Surrogate-model predictions

Within surrogate r2SCAN+rVV10, LaPd3(100) (Pm-3m) on a BaAg2(011) (Imma) substrate is found to have a work of interfacial separation of 2.14 J/m^2.